Surrogate-model predictions

P63/mmc Pr (0001)/Fm-3m LaTe (100) junction by ML-predicted r2SCAN+rVV10 => work of separation 1.2 J/m²
Pnma LaInO3 (100)/Pnma CaSnO3 (100) junction by ML-predicted r2SCAN+rVV10 => work of separation 3.1 J/m²
Fd-3m Ge (110)/P4/nmm SrTiN2 (001) junction by ML-predicted r2SCAN+rVV10 => work of separation 0.8 J/m²
I-43m Pd16S7(110) on I-42d AgGaTe2(110) by ML-predicted r2SCAN+rVV10 (remark: this method failed a lab check: work of separation) => work of separation 1.6 J/m²
R-3m Ti5Al2C3(0001) on I-4 BAsO4(100) by ML-predicted r2SCAN+rVV10 (remark: this method failed a lab check: work of separation) => work of separation 4 J/m²
Fd-3m LaPt2 (111)/R-3m Bi2Se3 (0001) junction by ML-predicted r2SCAN+rVV10 (remark: this method failed a lab check: work of separation) => work of separation 1.6 J/m²
Fm-3m LaMg3 (111)/R-3m NaRhO2 (10-14) junction by ML-predicted r2SCAN+rVV10 (remark: this method failed a lab check: work of separation) => work of separation 2.4 J/m²
I4/mmm Pt2Si(112) on Pnma NdRhO3(100) by ML-predicted r2SCAN+rVV10 (remark: this method failed a lab check: work of separation) => work of separation 2.2 J/m²
Pm-3m NdHg(111) on Fd-3m Si(100) by ML-predicted r2SCAN+rVV10 (remark: this method failed a lab check: work of separation) => work of separation 2.5 J/m²
Pm-3m YPd3(111) on Pm-3m Ti3AlN(111) by ML-predicted r2SCAN+rVV10 => work of separation 3.8 J/m²
film of Tl (0001) on LaGaO3 (010) by ML-predicted r2SCAN+rVV10 (remark: this method failed a lab check: a work of adhesion's change between two substrates) => work of separation 1.3 J/m²
P-62m TaN (10-11)/I-42d AgAlSe2 (101) junction by ML-predicted r2SCAN+rVV10 (remark: this method failed a lab check: work of separation) => work of separation 1.5 J/m²